formula, symmetry, case, theory, remark, result
orthorhombic Ba3Ca4CoTe4F24, Aea2, 300 K, ML-r2SCAN, -, lattice thermal conductivity κ_l in the absence of isotopic disorder 0.99 W/mK
trigonal HfMgIr2Si2, P-3m1, -, ML-r2SCAN, -, compression modulus 176 GPa
tetragonal gold(I) iodide (001) covered by tetragonal zirconium monosulfide (001), -, -, ML-r2SCAN+rVV10 with HSE06 band edges, this method failed a lab check, electron injection barrier 0.79 eV
tetragonal Zr2RbN, I4/m, (130)-oriented surface, ML-r2SCAN+rVV10, -, surface energy γ 0.61 J m⁻²
cubic MgSb2Se2S2, P-43m, -, ML-r2SCAN, -, optical permittivity ε_opt 9.5
monoclinic AuSn3P2, P2/m, -, ML-r2SCAN, -, plasma frequency ω_p 5.44 eV
La2BN3, C2/c, N vacancy, ML-DD-RSH-CAM, further charges may be stable, charge-state transition level (+/0) referenced to the VBM 2.49 eV
tetragonal FeNiSn4, I422, -, ML-r2SCAN, -, plasma frequency ω_p 3.16 eV